Surrogate-model predictions

Crystal, Symmetry, Case, Theory, Remark, Result
polar orthorhombic hafnium oxide, -, "Sc diffusing interstitially, 3+ charge state", surrogate HSE06, -, migration barrier 2.41 eV
ZnTe, F-43m, "Au migration by the interstitial mechanism, zinc-blende, charge +1", surrogate HSE06, -, migration barrier 0.37 eV
CaF2, Fm-3m, "Ta migration by the vacancy mechanism, fluorite-type, on Ca's site, paired with a vacancy of Ca, charge -1", surrogate HSE06, -, migration barrier 2.58 eV
4H-silicon carbide, -, N replacing C paired with Li at an interstitial site (N(C)–Li(i)), ML-predicted HSE06, -, complex binding energy for neutral defects (> 0 is attractive) 1.25 eV
baddeleyite (zirconia), -, In replacing Zr paired with Si replacing O (In(Zr)–Si(O)), surrogate HSE06, -, complex binding energy for neutral defects (> 0 is attractive) 3.21 eV
rutile GeO2, P42/mnm, Al on Ge's site next to I on O's site, ML-predicted HSE06, shallow levels aren't counted, ε(4+/3+) − E_v 0.04 eV
SnO, P4/nmm, "Si migration by the vacancy mechanism, tetragonal, on O's site, paired with a vacancy of O, charge 0", ML-r2SCAN, -, migration barrier 1.73 eV
beta-Ga2O3, C2/m, Sn on Ga's site next to W on Ga's site, ML-estimated HSE06, -, complex binding energy for Sn(Ga)^{1+} + W(Ga)^{3+} -> (Sn(Ga)-W(Ga))^{4+} (> 0 is attractive) -1.04 eV
zinc-blende indium phosphide, "F-43m, no. 216", Cd replacing In paired with Fe at an interstitial site (Cd(In)–Fe(i)), ML-predicted HSE06, shallow levels aren't counted, E_c − ε(1+/0) 0.77 eV
rock-salt titanium carbide, -, C-vacancy-assisted migration of C-site F, estimated r2SCAN, -, migration barrier 3.32 eV
zircon-type hafnium silicate, -, "vanadium diffusing interstitially, 3+ charge state", ML-r2SCAN, -, migration barrier 0.8 eV
zinc-blende gallium arsenide, -, As on the Ga site paired with Li replacing Ga (As(Ga)–Li(Ga)), ML-estimated HSE06, shallow levels aren't counted, ε(0/1-) − E_v 1.06 eV
cubic indium oxide, -, Nb replacing In paired with F at an interstitial site (Nb(In)–F(i)), ML-HSE06, shallow levels aren't counted, ε(2+/1+) − E_v 0.3 eV
2H-molybdenum disulfide, "P63/mmc, no. 194", B replacing Mo paired with N replacing S (B(Mo)–N(S)), ML-predicted HSE06, shallow levels aren't counted, ε(0/1-) − E_v 0.37 eV
α-alumina, -, Ba replacing Al paired with Hf replacing Al (Ba(Al)–Hf(Al)), ML-HSE06, -, complex binding energy for Ba(Al)^{0} + Hf(Al)^{1+} -> (Ba(Al)-Hf(Al))^{1+} (> 0 is attractive) 0.58 eV
zinc-blende ZnSe, F-43m, Cl on Se's site next to Ge on Zn's site, surrogate HSE06, -, complex binding energy for Cl(Se)^{1+} + Ge(Zn)^{0} -> (Cl(Se)-Ge(Zn))^{1+} (> 0 is attractive) 0.67 eV
wurtzite aluminum nitride, "P63mc, no. 186", Fe replacing Al paired with Li replacing Al (Fe(Al)–Li(Al)), ML-HSE06, -, complex binding energy for Fe(Al)^{0} + Li(Al)^{2-} -> (Fe(Al)-Li(Al))^{2-} (> 0 is attractive) 0.23 eV
B4 zinc oxide, -, Fe replacing Zn paired with Sc replacing Zn (Fe(Zn)–Sc(Zn)), ML-estimated HSE06, -, complex binding energy for E_F at the CBM (> 0 is attractive) 0.12 eV
rock-salt magnesium oxide, -, Fe replacing Mg paired with Nb replacing Mg (Fe(Mg)–Nb(Mg)), estimated HSE06, -, complex binding energy for Fe(Mg)^{0} + Nb(Mg)^{0} -> (Fe(Mg)-Nb(Mg))^{0} (> 0 is attractive) 0.53 eV
diamond (carbon), -, Al on a lattice site paired with Ni at an interstitial site (Al(C)–Ni(i)), ML-estimated HSE06, shallow levels aren't counted, ε(0/1-) − E_v 3.54 eV
beta-silicon nitride, -, B replacing Si paired with Cd replacing Si (B(Si)–Cd(Si)), estimated HSE06, shallow levels aren't counted, ε(2-/3-) − E_v 2.64 eV
HfZrO4, Pc, "Lu on Zr's site next to Ta on Hf's site, an ordered alloy", ML-HSE06, -, complex binding energy for Lu(Zr)^{1-} + Ta(Hf)^{1+} -> (Lu(Zr)-Ta(Hf))^{0} (> 0 is attractive) 0.25 eV
cubic boron nitride, -, Ga replacing B paired with a native B interstitial (Ga(B)–B(i)), ML-estimated HSE06, shallow levels aren't counted, ε(0/1-) − E_v 4.6 eV
ordered zinc-blende InGaAs2, -, "W diffusing interstitially, 1+ charge state", ML-predicted HSE06, -, migration barrier 0.82 eV
anatase (titanium dioxide), -, Fe replacing Ti paired with Sn replacing Ti (Fe(Ti)–Sn(Ti)), ML-HSE06, -, complex binding energy for E_F at midgap (> 0 is attractive) 0.01 eV
diamond cubic silicon, -, Te on a lattice site paired with Na at an interstitial site (Te(Si)–Na(i)), surrogate HSE06, shallow levels aren't counted, ε(2+/1+) − E_v 0.36 eV
ZrSiO4, I41/amd, Ca on Si's site next to P on Si's site, ML-HSE06, -, complex binding energy for Ca(Si)^{2-} + P(Si)^{1+} -> (Ca(Si)-P(Si))^{1-} (> 0 is attractive) 0.84 eV
zinc-blende SiGe, F-43m, "B on Si's site next to N on Ge's site, an ordered alloy", surrogate HSE06, -, complex binding energy for B(Si)^{1-} + N(Ge)^{1+} -> (B(Si)-N(Ge))^{0} (> 0 is attractive) 0.37 eV
alpha-quartz silica, "P3221, no. 154", Be replacing Si paired with Mg replacing Si (Be(Si)–Mg(Si)), surrogate HSE06, shallow levels aren't counted, ε(1-/2-) − E_v 3.75 eV
WS2, P63/mmc, "Lu migration by the interstitial mechanism, bulk 2H, charge +3", ML-estimated r2SCAN, -, migration barrier 1.5 eV